orthorhombic CdAlAsSe (010) surface (Pmn2<sub>1</sub>, #31) by an ML model of the study of adsorption in HSE06+D4 (starting from r2SCAN's structures) -> energy of adsorption of sulfur from D4-corrected HSE06 0.56 eV
non-crystalline 47.6In<sub>2</sub>O<sub>3</sub>-38.7WO<sub>3</sub>-13.7Ga<sub>2</sub>O<sub>3</sub> (mol%) by ML-r2SCAN with HSE06's shift (remark: a learned potential made the glass; this method failed a lab check) -> predicted optical band gap (Tauc) 3.54 eV
tetragonal MgCd<sub>4</sub>O<sub>5</sub> (P4<sub>3</sub>2<sub>1</sub>2, #96) by ML-DFT-r2SCAN -> predicted electronic band gap 0.52 eV
MgB<sub>2</sub> (10-11)/BaTiF<sub>6</sub> (11-20) by ML-r2SCAN+rVV10 with HSE06 band edges (remark: this method failed a lab check) -> n-SBH 0.47 eV